Read every value below as a machine-learned estimate of what the stated method would give, not as a calculation or measurement. Some random noise has been added.

For a system consisting of substitutional hafnium on the indium site next to a vanadium interstitial in cubic indium oxide, the ML-HSE06 E_b (neutral pair from neutral constituents, > 0 is attractive) is -0.47 eV.
Turning to Si on P's site next to interstitial O in zinc-blende GaP (F-43m), the ML-HSE06 binding energy (positive if they attract) (between neutral defects) amounts to 0.7 eV.
Q: What is the ML-HSE06 Eb for neutral defects (energy released on pairing) for a complex of N-site F and a Pd interstitial in zincblende BN? A: 4.0 eV.
The defect-pair binding energy (all species neutral, positive for attraction) that ML-HSE06 assigns to a single Mo vacancy paired with the S adatom at nearest-neighbour distance in monolayer MoSe₂ is 1.8 eV.
As for a pair made of Ag replacing B and interstitial vanadium in BN (F$\bar{4}$3m, no. 216), the binding energy (positive if they attract) (between neutral defects) with ML-HSE06 comes out at about 5.0 eV.
The E$_{b}$ (positive means attraction) for neutral defects that ML-HSE06 assigns to a Cr-on-Ge substitution next to a C-on-O substitution in rutile GeO$_{2}$ (P4$_{2}$/mnm) is 1.2 eV.
The ML-HSE06 number for the binding energy of the complex for neutral defects (isolated defects minus complex) of a pair made of substitutional Bi on the As site and Ru in an interstitial position (Bi$_\text{As}$–Ru$_\text{i}$) in gallium monoarsenide is about -0.1 eV.
The ML-HSE06 binding energy Eb (positive means attraction) for neutral pair from neutral constituents for a Hf_i-Hf_Ga pair in CuAu-I ordered In0.5Ga0.5As (compositionally ordered alloy) is 0.4 eV.
This section concerns a defect pair of a tellurium dopant on a selenium site and a bromine dopant on a selenium site in 2H-tungsten diselenide, whose binding energy (positive if they attract) (between neutral defects) in ML-HSE06 is 0.23 eV.
At the ML-HSE06 level, the binding energy (positive if they attract) (between neutral defects) for Pd at the Zr position paired with Zn at the Zr position (PdZr–ZnZr) in zircon (ZrSiO4) is 1.2 eV.
What does ML-HSE06 give for the binding energy (positive if they attract) (between neutral defects) of the (Sb(Zn)–Taᵢ) defect complex in ZnSe? 2.05 eV.
[ML-HSE06] The pairwise binding energy for a pair of adjacent defects in monolayer WS₂ comprising an extra Mn atom on the monolayer and an extra Hf atom on the monolayer (remark: all defects neutral) is 3.56 eV.
ML-HSE06 binding energy for neutral defects (> 0 is attractive) for a vacancy of As next to Nb on Ga's site in zinc-blende GaAs (F-43m): 1.4 eV.
If ML-HSE06 is used for Ca on Zn's site next to interstitial Pd in zinc-blende ZnS (F-43m), the resulting association energy (neutral defects, positive = bound) is 0.41 eV.
The ML-HSE06 data give the binding energy (neutral pair from neutral constituents, positive means attraction) for substitutional Ge on the Al site neighboring a Mo interstitial defect in alpha-Al$_2$O$_3$ (R$\bar{3}$c, #167) as about 1.5 eV.
The value we adopt for the ML-HSE06 binding energy (positive if they attract) (between neutral defects) of a strontium-site vacancy neighboring a ruthenium interstitial defect (V_Sr–Ru_i) in antiferrodistortive strontium titanate is about 5.1 eV.
The pair binding energy (energy cost of separating the pair) for neutral defects obtained with ML-HSE06 for the P-F pair (P(Sb)–F(i)) in GaSb is 0.8 eV.
